Surrogate-model predictions

crystal & functional & remark & work of separation [J/m²] \\
\hline
Fe (110) deposited on SrO (110) & ML-r2SCAN+rVV10 & this method failed a lab check: a work of adhesion's change between two substrates & 1.51 \\
TiAl (110) on an InGaO$_3$ (0001) substrate & ML-r2SCAN+rVV10 & this method failed a lab check: work of separation & 2.53 \\
δ-NbN (100) on a ZnAl$_2$Te$_4$ (100) substrate & ML-r2SCAN+rVV10 & this method failed a lab check: work of separation & 0.6 \\
Y$_5$Si$_3$ (0001) on a NbSi$_2$ (0001) substrate & ML-r2SCAN+rVV10 & - & 2.75 \\
LaB$_6$ (111) on a Ge$_2$ON$_2$ (100) substrate & ML-r2SCAN+rVV10 & this method failed a lab check: work of separation & 2.25 \\
HfRu (110) on a LaTaO$_4$ (100) substrate & ML-r2SCAN+rVV10 & this method failed a lab check: work of separation & 1.45 \\
P42/mnm MgH2(110) on Imma MgB7(011) & ML-r2SCAN+rVV10 & - & 1.98 \\
I4/mcm Ta2Ni(110) on P63/mmc Ho(10-10) & ML-r2SCAN+rVV10 & - & 3.88 \\